Source of all values: a machine-learned model estimating the named method's output, not calculations or measurements. Some random noise has been added.

The ML-estimated HSE06 value of the defect-pair binding energy (all species neutral, positive for attraction) for substitutional Be on the Ga site and Se substituting for As on neighbouring sites in In0.5Ga0.5As, with In and Ga in alternate (001) planes (the real alloy is mostly random) is about 1.1 eV.
The ML-estimated HSE06 value of the pairing energy (isolated neutral defects minus neutral pair, positive if bound) for interstitial N trapped at a vacancy left by a missing W atom in WS2 (P63/mmc) is 1.8 eV.
Within ML-estimated HSE06, the defect-defect binding energy for a defect pair in monolayer MoSe2 with Br substituting for Se next to one O atom adsorbed on the sheet (remark: all defects neutral) comes to 1.13 eV.
The neutral-pair binding energy for an interstitial Cl atom immediately neighbouring Ca at a site normally held by Ge in quartz-type GeO2, according to ML-estimated HSE06, is about 3.3 eV.
The pair binding energy obtained with ML-estimated HSE06 for Mn on the Al sublattice immediately neighbouring Sn on the Al sublattice in θ-Al2O3 (remark: all defects neutral) is 1.18 eV.
Turning to the 1NN complex of the Mo-on-Al substitution with Nb at an interstitial site in α-Al2O3, the ML-estimated HSE06 neutral-state binding energy amounts to 4.10 eV.
